Machine-learning estimates, not calculations

monoclinic HfO2 (space group P21/c), interstitial N next to interstitial Ni / ML-HSE06 (remark: shallow levels aren't counted) / position of the -2/-3 level above the VBM: 4.08 eV
In0.5Ga0.5As, with In and Ga in alternate (001) planes (the real alloy is mostly random), I on interstitial sites in the +1 charge state / ML-predicted r2SCAN / migration barrier: 0.87 eV
zinc-blende InP (space group F-43m), Na_In substitutional defect in the first coordination shell of Ga occupying one P site / ML-estimated HSE06 (remark: shallow levels aren't counted) / thermodynamic 0/-1 level above the valence band: 0.76 eV
fcc Pt, K_Pt + V_Pt complex / ML-predicted r2SCAN / migration energy: 1.84 eV
GaP (space group F-43m), migration of interstitial selenium, zinc-blende, charge +2 / ML-estimated r2SCAN / energy barrier for diffusion (excluding formation): 1.31 eV
monoclinic ZrO2, nearest-neighbor pair of tellurium in place of one oxygen atom and aluminum substituting for zirconium / surrogate HSE06 / binding energy (positive if they attract) (Al_Zr(-1) + Te_O(0) → Al_Zr–Te_O(-1)): 1.54 eV
rutile SnO2, Be_Sn substitution paired with substitutional Li on the Sn sublattice / ML-predicted HSE06 (remark: shallow levels aren't counted) / transition level above valence band (+1/0): 0.65 eV
alpha-quartz SiO2 (space group P3221), Li_i defect and the Re_Si substitutional defect on neighbouring sites / ML-HSE06 (remark: shallow levels aren't counted) / transition level above valence band (0/-1): 7.12 eV
wurtzite GaN, nearest-neighbor pair of a chromium atom at an interstitial site and phosphorus substituting for nitrogen / estimated HSE06 / binding energy (positive if they attract) (P_N(0) + Cr_i(+2) → P_N–Cr_i(+2)): 0.41 eV
bixbyite In2O3, one Mg atom in place of a host In atom directly beside one Cl atom in place of a host O atom / estimated HSE06 (remark: shallow levels aren't counted) / thermodynamic +1/0 level above the valence band: 0.33 eV
alpha-SnO (space group P4/nmm), La_Sn-Zn_Sn complex / surrogate HSE06 / binding energy at E_F = the valence band's top: 0.28 eV
rhombohedral LaAlO3, migration of the vanadium interstitial, 5+ charge state / estimated r2SCAN meta-GGA / migration barrier: 2.51 eV
monoclinic Ga2O3, interstitial Cr next to interstitial Ga / estimated HSE06 / fixed-charge binding energy (q = +4): -0.77 eV
diamond, Al_C-In_C pair / ML-predicted HSE06 / binding energy (positive if they attract) (Al_C(0) + In_C(0) → Al_C–In_C(0)): 3.93 eV
wurtzite ZnO (space group P63mc), C_Zn-Mo_Zn pair / estimated HSE06 / complex binding energy for total charge +3: -0.3 eV
Cu2O (space group Pn-3m), N migration by the interstitial mechanism, cuprite, charge -1 / ML-estimated r2SCAN / diffusion barrier: 0.99 eV
CoSi2, Bi(Si) diffusing via V(Si), fluorite-type / ML-r2SCAN / migration barrier: 2.28 eV
h-BN (space group P63/mmc), 1NN complex of the Y_B substitutional defect with the O interstitial / ML-estimated HSE06 (remark: shallow levels aren't counted) / E(-1/-2) − E_VBM: 3.65 eV
diamond-cubic Ge (space group Fd-3m), nearest-neighbour pair of an extra Ni atom between lattice sites and substitutional Bi on the Ge site / surrogate HSE06 / pair binding energy for a Fermi level at the valence band's top: -0.1 eV
TiO2 (space group P42/mnm), migration of interstitial Mn, rutile, charge +3 / estimated HSE06 / migration barrier: 1.05 eV
Si, interstitial In carrying total charge -1, diamond-cubic / ML-r2SCAN / long-range migration barrier: 1.06 eV
HfZrO4 (space group Pc), Ti at a site normally held by Zr as a nearest neighbour of S occupying one O site, an ordered alloy / ML-estimated HSE06 (remark: shallow levels aren't counted) / depth of the +6/+4 level below the CBM: 4.52 eV
ZnTe, I atom at an interstitial site carrying total charge -1, zinc-blende / ML-estimated HSE06 / migration energy: 1.04 eV
zinc-blende GaAs, B occupying one Ga site and S at a site normally held by As side by side / ML-predicted HSE06 / binding energy (positive if they attract) (Fermi level at mid-gap): -0.27 eV
2H-MoS2 (space group P63/mmc), Ba_Mo-Be_Mo complex / ML-predicted HSE06 (remark: shallow levels aren't counted) / transition level above valence band (0/-1): 0.5 eV
fluorite CeO2, C on O's site next to interstitial Ni / ML-HSE06 (remark: shallow levels aren't counted) / 0/-1 ionization level above the VBM: 2.79 eV
bixbyite Sc2O3, interstitial C beside Al replacing a Sc atom / ML-predicted HSE06 / binding energy (positive if they attract) (Al_Sc(0) + C_i(-2) → Al_Sc–C_i(-2)): 0.66 eV
2H-WS2, Si on W's site next to Si on W's site / ML-predicted HSE06 / stabilization energy of the pair in Si_W(-1) + Si_W(-1) → Si_W–Si_W(-2): 0.14 eV
beta-Si3N4, nearest-neighbour pair of an interstitial Fe atom and one K atom in an interstitial position / surrogate HSE06 / charge-neutral pair binding energy: 1.16 eV
4H-SiC, nearest-neighbor pair of the Si vacancy and Lu on the C site / estimated HSE06 / pair binding energy at total charge +1: 5.71 eV
cubic Y2O3, empty Y lattice site adjacent to Mn occupying one Y site / ML-predicted HSE06 / pair binding energy at total charge -4: -0.62 eV
2H-WSe2, substitutional Hf on the W sublattice paired with Ti replacing a W atom / ML-predicted HSE06 / binding energy for Hf_W(0) + Ti_W(0) → Hf_W–Ti_W(0): 0.2 eV